# Surrogate-model predictions for real and hypothetical materials (not calculations)

In$_{0.25}$Al$_{0.125}$Ga$_{0.625}$As/In$_{0.125}$Al$_{0.875}$As$_{0.125}$P$_{0.875}$ heterostructure on GaAs(001) by ML-HSE06+SOC (remark: this method failed a lab check) => valence band discontinuity ΔE$_v$ (positive if higher in the first layer) 0.84 eV
ZrPdB [Pnma, orthorhombic], (210)-oriented surface by ML-DFT (r2SCAN) => specific surface energy 1.92 J/m2